Machine-learning estimates, not calculations

bixbyite In2O3 (Ia-3), substitutional Fe on the In site directly beside the F interstitial by ML-HSE06 (remark: shallow levels aren't counted) → transition level above valence band (+1/0) 0.49 eV